Machine-learning estimates, not calculations

At the estimated r²SCAN+rVV10 level, D03 LaMg3 (100)/cubic Mo3Ge (100) shows a work of separation of 2.7 J/m². According to estimated r²SCAN+rVV10, monoclinic Ni3Sn4 (20-1)/hexagonal Pt2Ge (10-11) has a work of separation of 2.6 J/m². According to estimated r²SCAN+rVV10, trigonal Ni2In3 (01-11)/orthorhombic Hf3AlN (010) has a work of separation of 3.3 J/m². At the estimated r²SCAN+rVV10 level, tetragonal V3B2 (110)/fcc Ag (100) shows a work of separation of 3.2 J/m².